Estimated by a model fitted to DFT

{"formula": "TaTe4 (100)/IrGe (001) interface", "xc": "ML-predicted r²SCAN+rVV10", "separation work [J m⁻²]": 0.85}
{"formula": "Zr5Si3 (10-10)/HfGe2 (021) interface", "xc": "ML-predicted r²SCAN+rVV10", "separation work [J m⁻²]": 3}
{"formula": "bcc W (110)/BiI3 (01-12) interface", "xc": "ML-predicted r²SCAN+rVV10", "remark": "this method failed a lab check: work of separation", "separation work [J m⁻²]": 1.77}
{"formula": "Fm-3m KCl(110) on Fd-3m La2Zr2O7(110)", "xc": "ML-predicted r²SCAN+rVV10", "separation work [J m⁻²]": 0.42}
{"formula": "ZnF2 (110)/RbIO3 (11-20) interface", "xc": "ML-predicted r²SCAN+rVV10", "separation work [J m⁻²]": 0.59}
{"formula": "Ca4Bi2O (001)/Mg2Sn (110) interface", "xc": "ML-predicted r²SCAN+rVV10", "separation work [J m⁻²]": 0.88}
{"formula": "C2/c LiTa3O8(110) on F-43m CuI(110)", "xc": "ML-predicted r²SCAN+rVV10", "separation work [J m⁻²]": 0.33}
{"formula": "Pmmn TaNi3(010) on P4/mmm NbIr(110)", "xc": "ML-predicted r²SCAN+rVV10", "separation work [J m⁻²]": 5.05}
{"formula": "CuSe2 (001)/YAlO3 (110) interface", "xc": "ML-predicted r²SCAN+rVV10", "remark": "this method failed a lab check: work of separation", "separation work [J m⁻²]": 0.6}
{"formula": "Au (100)/BaCu2Se2 (100) interface", "xc": "ML-predicted r²SCAN+rVV10", "remark": "this method failed a lab check: work of separation", "separation work [J m⁻²]": 1.73}
{"formula": "Mo3Ge (100)/RbF (100) interface", "xc": "ML-predicted r²SCAN+rVV10", "remark": "this method failed a lab check: work of separation", "separation work [J m⁻²]": 0.76}
{"formula": "Na (110)/Hf2Ge (112) interface", "xc": "ML-predicted r²SCAN+rVV10", "separation work [J m⁻²]": 1.2}